{"compound": "La7Co7Si7Tc4N8", "space_group": "P4/nmm", "method": "ML-r²SCAN, quasi-harmonic to first order", "direction-averaged linear expansion coefficient α_L(300 K) computed with the r2SCAN functional [ppm/°C]": 8}
{"compound": "ZrRbCsO3", "space_group": "C2/c", "method": "ML-r²SCAN, quasi-harmonic to first order", "direction-averaged linear expansion coefficient α_L(300 K) computed with the r2SCAN functional [ppm/°C]": 16}
{"compound": "Sc6Ti3V6Si2N6", "space_group": "R3", "method": "ML-r²SCAN, quasi-harmonic to first order", "direction-averaged linear expansion coefficient α_L(300 K) computed with the r2SCAN functional [ppm/°C]": 7}
{"compound": "W3HgAg2AlMg", "space_group": "I-4m2", "method": "ML-r²SCAN, quasi-harmonic to first order", "direction-averaged linear expansion coefficient α_L(300 K) computed with the r2SCAN functional [ppm/°C]": 12}
{"compound": "magnesium germanide", "space_group": "Fm-3m", "method": "ML-r2SCAN", "average linear thermal expansivity at T = 300 K [ppm/°C]": 15}
{"compound": "RhIrLa2Ca2", "space_group": "P3m1", "method": "ML-r²SCAN, quasi-harmonic to first order", "direction-averaged linear expansion coefficient α_L(300 K) computed with the r2SCAN functional [ppm/°C]": 11}
{"compound": "W2Re2Co15", "space_group": "P3m1", "method": "ML-r²SCAN, quasi-harmonic to first order", "direction-averaged linear expansion coefficient α_L(300 K) computed with the r2SCAN functional [ppm/°C]": 10}
{"compound": "HfCa3O5", "space_group": "P63mc", "method": "ML-r²SCAN, quasi-harmonic to first order", "direction-averaged linear expansion coefficient α_L(300 K) computed with the r2SCAN functional [ppm/°C]": 10}